To the reader: each result here is what a machine-learned model estimates the named functional would give, not a calculation or measurement. Some random noise has been added.

In the estimated HSE06 description of substitutional As directly beside an extra Zr atom between lattice sites in silicon, the neutral-pair binding energy is 0.16 eV.
Estimated HSE06 puts the cumulative binding energy for a single CS3V defect in Ge (remark: all defects neutral) at 6.8 eV.
The entry for Ga substituting for Si and a single Cl interstitial in adjacent positions in the Si (Fd-3m) lattice (remark: all defects neutral) records the estimated HSE06 pair binding energy as about 1.4 eV.
Going by estimated HSE06, the binding energy (drop in energy from two distant neutral defects to one neutral pair) for a complex of a single Se atom replacing Ge and Pt at an interstitial site at nearest-neighbour separation in SiGe, ordered as zinc blende (the real alloy is random) should be 1.15 eV.
The value we adopt for the estimated HSE06 pair binding energy of an interstitial Cl atom and one Ni atom in place of a host Ge atom on neighbouring sites in germanium (remark: all defects neutral) is 0.81 eV.
Within the estimated HSE06 approximation, the interstitial detachment energy (cost of moving the added interstitial far from the cluster, all species neutral) for the B_i defect added to a cluster of three As substituted next to a vacancy in germanium takes the value 3.4 eV.
For an extra Pt atom between lattice sites in the first coordination shell of the La_Si substitutional defect in SiGe, ordered as zinc blende (the real alloy is random), estimated HSE06 gives the pair binding energy (energy of the isolated neutral defects minus that of the neutral pair) as 2.21 eV.
The total cluster binding energy that estimated HSE06 assigns to the dopant-decorated vacancy BeTe3V in Ge (Fd-3m) (remark: all defects neutral) is 7.6 eV.
Turning to a single Au atom replacing Si next to H substituting for Si in SiGe, ordered as zinc blende (the real alloy is random), the estimated HSE06 neutral-pair binding energy (positive when the pair is more stable than its separate neutral parts) amounts to about 0.79 eV.
The value we adopt for the estimated HSE06 stepwise interstitial binding energy of the Au_i defect held at the Si2V complex in Ge (remark: all defects neutral) is 5.18 eV.
What does estimated HSE06 give for the pairwise binding energy of Pt on the Si sublattice as a nearest neighbour of one W atom in place of a host Ge atom in SiGe, ordered as zinc blende (the real alloy is random) (remark: all defects neutral)? 0.81 eV.
System: the Hf_Ge substitutional defect and an extra Sc atom between lattice sites on neighbouring sites in SiGe; functional: estimated HSE06; complex binding energy (sum of the two neutral formation energies minus that of the neutral pair): 1.8 eV.
Entry for the PAlV cluster in silicon: estimated HSE06 total binding energy (neutral cluster relative to all its separate neutral parts, positive if bound) = 3.15 eV.
